Surrogate-model predictions

monoclinic hafnium(IV) oxide, complex of a lithium interstitial defect and a substitutional fluorine impurity at the oxygen site by estimated HSE -> E_b (positive = bound) for n-type limit, E_F = E_c 0.57 eV
4H-carborundum (space group P6_3mc), complex of a hydrogen interstitial defect and a substitutional scandium impurity at the carbon site by estimated HSE -> E_b (positive = bound) for (Sc_{C}-H_{i}) (q = +1) from Sc_{C} (q = 0) + H_{i} (q = +1) 1.5 eV
wurtzite gallium mononitride, complex of a substitutional tungsten impurity at the gallium site and a substitutional indium impurity at the gallium site by ML-predicted HSE -> E_b (positive = bound) for neutral pair from neutral constituents 0.05 eV
wurtzite aluminium nitride, complex of a substitutional phosphorus impurity at the aluminum site and a substitutional manganese impurity at the aluminum site by surrogate HSE -> E_b (positive = bound) for n-type limit, E_F = E_c -0.32 eV
zinc-blende gallium(III) antimonide (space group F-43m), complex of a gallium vacancy and a substitutional selenium impurity at the antimony site by ML-predicted HSE -> E_b (positive = bound) for neutral pair from neutral constituents 1.5 eV
monoclinic zirconium(IV) oxide (space group P2_1/c), complex of a nickel interstitial defect and a substitutional yttrium impurity at the zirconium site by ML-estimated HSE -> E_b (positive = bound) for (Y_{Zr}-Ni_{i}) (q = 0) from Y_{Zr} (q = -1) + Ni_{i} (q = +1) 0.4 eV
cubic diamond (carbon), complex of an indium substitutional and an arsenic substitutional by ML-estimated HSE -> E_b (positive = bound) for (As_{C}-In_{C}) (q = 0) from As_{C} (q = +1) + In_{C} (q = -1) -0.53 eV
boron nitride (space group F-43m), complex of a substitutional indium impurity at the boron site and a substitutional beryllium impurity at the boron site by ML-predicted HSE -> E_b (positive = bound) for (Be_{B}-In_{B}) (q = -1) from Be_{B} (q = -1) + In_{B} (q = 0) -0.12 eV
2H-tungsten(IV) selenide, complex of a selenium vacancy and a substitutional carbon impurity at the selenium site by estimated HSE -> E_b (positive = bound) for p-type limit, E_F = E_v 1.08 eV
cubic scandium sesquioxide, complex of a substitutional hafnium impurity at the scandium site and a substitutional gallium impurity at the scandium site by ML-estimated HSE -> E_b (positive = bound) for (Ga_{Sc}-Hf_{Sc}) (q = +2) from Ga_{Sc} (q = +1) + Hf_{Sc} (q = +1) -0.14 eV
diamond cubic elemental silicon (space group Fd-3m), complex of a palladium substitutional and a magnesium substitutional by surrogate HSE -> E_b (positive = bound) for neutral pair from neutral constituents 2.17 eV
theta-aluminum(III) oxide, complex of a chlorine interstitial defect and a substitutional niobium impurity at the aluminum site by surrogate HSE -> E_b (positive = bound) for p-type limit, E_F = E_v -1.09 eV
α-quartz germanium(IV) oxide (space group P3_121), complex of a substitutional tin impurity at the germanium site and a substitutional lithium impurity at the germanium site by ML-predicted HSE -> E_b (positive = bound) for (Li_{Ge}-Sn_{Ge}) (q = -3) from Li_{Ge} (q = -3) + Sn_{Ge} (q = 0) 0.14 eV
rutile SnO2 (space group P42/mnm), Fe on Sn's site next to S on O's site by estimated HSE -> E_b (positive = bound) for (Fe_{Sn}-S_{O}) (q = 0) from Fe_{Sn} (q = 0) + S_{O} (q = 0) 0.37 eV
hafnon (hafnium(IV) silicate), complex of a substitutional nitrogen impurity at the oxygen site and a substitutional indium impurity at the hafnium site by estimated HSE -> E_b (positive = bound) for neutral pair from neutral constituents 1.63 eV
rutile TiO2 (space group P42/mnm), Lu on Ti's site next to a vacancy of Ti by ML-HSE -> E_b (positive = bound) for (Lu_{Ti}-V_{Ti}) (q = -5) from Lu_{Ti} (q = -1) + V_{Ti} (q = -4) -0.14 eV